Estimates, from a fitted model

# ML-estimated formation enthalpy [eV atom⁻¹]; ML-estimated Debye temperature [K]; ML-estimated volume per atom [Å³]; ML-estimated thermal conductivity λ [W/(m K)]; ML-estimated coefficient of linear thermal expansion [10⁻⁶/K]
Ti2Ca5C3O15 is -2.84 533 11.51 2.31 15
Ta2Cd4O9 is -2.21 340 12.81 3.07 9
Al3Ir is -0.70 389 15.18 10.0 10
KAg2 is -0.02 175 25.4 57 29
GeIN is -0.12 216 24.7 5.6 14
BaAs0.8P0.2O5.5H4 is -1.74 319 11.54 1.24 19
Rb2Pt is -0.10 128 34.7 1.21 34
In17Mo33Ni50 (Fm-3m) is -0.07 313 13.86 11.7 10
Ni3Yb (Pm-3m) is -0.33 303 13.69 19.1 13
BiSr (Fm-3m) is -0.95 152 37.4 15.7 18
CuSeO4 is -0.82 341 12.29 3.10 13
Be3Y4Se9 is -1.67 273 22.8 1.81 11
FeIn3 is -0.02 282 21.3 2.50 15
Ca6BN5 is -1.10 423 16.28 3.79 13
TlCl3 (Pnma) is -0.81 125 28.5 0.75 33
AuCsCl4 is -1.09 111 31.0 0.69 36
Au2MnRb2KCl11 is -1.25 139 28.1 0.69 34
Tb2Ba5PtO10 is -2.93 319 16.91 1.39 12
ZnF is -1.87 287 13.76 5.6 22
Cu3Eu2GeO7 is -2.06 336 13.35 2.81 7.5
Mg2Hf3Li2Sb6 is -0.62 237 24.5 2.80 12
CsSF5 is -2.13 140 18.95 0.82 41
YbPd2 is -0.84 213 17.73 20.4 14
LuI is -1.11 158 30.7 3.61 20